ML estimates for possibly hypothetical materials (not calculations)

Q: What does ML-DD-RSH-CAM with spin-orbit coupling give for Ba3CaOs2O9 (P-3m1, #164)?
A: The predicted band gap is 2.95 eV.

Task: estimate the ML-HSE06 result for Co2Au3As2 (Ibam).
Answer: predicted band gap 0.00 eV

Task: estimate the ML-HSE06 result for SrPrInS4 (Pnma, #62) (remark: 4f levels left out).
Answer: predicted band gap 2.76 eV

Q: What does ML-HSE06 give for Rb3YPu2S6 (C2/m, #12)?
A: The predicted band gap is 2.51 eV.

Task: estimate the ML-HSE06 result for Cs12Rb3EuCu3BO12 (C2/m, #12).
Answer: predicted band gap 1.57 eV

Q: What does ML-HSEsol give for LaB3O6 (R3, #146)?
A: The predicted band gap is 7.22 eV.

Q: What does ML-HSE06 give for Rb2ZnCl4 (Pnma, #62)?
A: The predicted band gap is 6.01 eV.

Task: estimate the ML-HSE06 result for Mg2Zr7N4O10 (Cm, #8).
Answer: predicted band gap 3.61 eV

Task: estimate the ML-HSEsol result for GeNb2MoS6 (P6322).
Answer: predicted band gap 0.51 eV

Q: What does ML-HSE06 give for RbAuTe3 (C2/c, #15)?
A: The predicted band gap is 1.04 eV.

Task: estimate the ML-HSE06 result for PmScSiO5 (Pbca) (remark: 4f levels left out).
Answer: predicted band gap 6.34 eV

Q: What does ML-HSE06 give for As7Te7Br6F (R3)?
A: The predicted band gap is 1.65 eV.

Q: What does ML-HSE06 give for Cu3CoO6 (Cmmm, #65)?
A: The predicted band gap is 0.34 eV.

Q: What does ML-evGW0 give for SrMgSiGeN4 (P4/mmm, #123)?
A: The predicted band gap is 4.17 eV.

Task: estimate the ML-evGW0 result for Ca4Ta2Ti2O13 (P-1).
Answer: predicted band gap 4.76 eV

Q: What does ML-GW (G0W0@HSE06) give for Ge3O6Se (C2/m, #12)?
A: The predicted band gap is 4.30 eV.